Values estimated by a neural network for real and hypothetical materials (not first-principles results):

We ran ML-r²SCAN+rVV10 on amorphous S0.5Sn0.28Si0.22 (remark: a learned potential made the glass) and found that its mass per unit volume is 3.4 g/cm3.

We ran ML-HSE06 hybrid DFT on Ba3FeTaO7 (I4mm) and found that its ε_∞ is 4.4.

When InGaSb2(100) (P-4m2) [zincblende (110)] deposited on copper(111) (Fm-3m), fit 2 is calculated with ML-r²SCAN+rVV10 (remark: this method failed a lab check), the work of separation is 1.7 J m-2.

When aluminum arsenide (110) (F-43m) with a CaGeN2(001) (I-42d) overlayer, fit 2 is calculated with ML-r²SCAN+rVV10 with HSE06 band edges, the VBO (film relative to the substrate) is -0.8 eV.

We ran ML-r²SCAN+rVV10 on amorphous Y0.69Ge0.19Ta0.12O1.71 (remark: a learned potential made the glass) and found that its E_form is -3.4 eV per atom.

When WO3(N2O4) (Imm2) is calculated with ML-G0W0 with spin-orbit coupling, the estimated band gap is 4.5 eV.

We ran ML-HSE06 hybrid DFT on the (010) surface of GdTaO4 (C2/c) (from the bulk band edges) and found that its ionization potential is 8.5 eV.

We ran ML-r²SCAN with HSE06 band edges on TaNi2Ga/germanium(111) (remark: this method failed a lab check) and found that its n-type Schottky barrier is 0.5 eV.

We ran ML-r2SCAN meta-GGA on the (1 -1 0) surface plane of CaNb4AgO12 (P1) (from the bulk band edges) and found that its ionization potential is 6.9 eV.

We ran ML-r²SCAN with HSE06's shift on amorphous Ge0.72Mg0.22Ti0.06O1.78 (remark: a learned potential made the glass; this method failed a lab check) and found that its estimated optical band gap E_g from the Tauc plot is 4.4 eV.

We ran ML-r2SCAN meta-GGA on the (2 2 1) surface plane of VFe2Pd9 (P4/mmm) and found that its E_surf is 1.8 J m-2.

When Rb2NaAl2(AsO4)3 (C2/c) is calculated with ML-r2SCAN meta-GGA, the effective mass of holes is 6 mₑ.